Estimates, from a fitted model

Columns: ML-estimated band-gap energy [electron volts]; ML-estimated volume per atom V₀ [Å³/atom]; ML-estimated isotropic shear modulus [GPa]; ML-estimated melting point [K]
GaP0.9Sb0.1 | 2.0, 21, 52, 1482
KYCl4 | 6.3, 29, 8.4, 904
C2221 Eu3FeO7 | 1.9, 13.0, 58, 1861
Sb2SeO2 | 1.5, 18.2, 28.3, 926
KSm0.2Tm0.8Te2 | 2.3, 35, 18.6, 1562
Cs2CaSnSe4 | 2.4, 35, 8.7, 1157
K2PrHf0.08Zr0.92P3O12 | 5.7, 14.9, 34.7, 1588
Br2Fe2S2Sr2Zn | 1.5, 23, 21.4, 1279
CeRbTe4 | 1.0, 37, 14.3, 1237
Cs3CeP2S8 | 2.6, 30, 10.3, 1161
CsCeSnTe4 | 1.1, 40, 8.2, 1094
As0.24Sr2.76Ge2P4 | 1.4, 25, 29.9, 1415
Ga2Se0.19Te2.81 | 1.1, 31, 16.9, 1064
K4Hf3As0.1Se13.9 | 1.9, 28, 12.3, 1043
TaNaS3 | 1.3, 21, 20.6, 1163
TeBr | 1.4, 33, 8.2, 477
AgZn2InSe4 | 1.4, 25, 20.6, 1333
SrHf0.61Ti0.39O3 | 3.6, 12.9, 101, 2646
Na0.9In0.96Sn0.04Se2 | 2.6, 24, 19.5, 1107
Bi2SiPbSe6 | 0.70, 27, 15.9, 983
Ca3Ag2Te4 | 1.8, 29, 20.6, 1405
AgSb(TeO4)2 | 2.8, 13.6, 45.7, 1110
K3SnCl5 | 4.1, 30, 7.9, 703
Ba3BAs0.2P0.8S7 | 2.9, 26, 16.3, 1350